Machine-learning estimates, not calculations

Task: estimate the estimated r2SCAN+rVV10 result for P-3m1 TiS2(0001) on R-3m Sr2NI(0001).
Answer: interfacial work of separation 0.15 J m⁻²

Task: estimate the estimated r2SCAN+rVV10 result for rhombohedral NaTmS2(10-14) on a tetragonal SnO(001) substrate.
Answer: interfacial work of separation 0.5 J m⁻²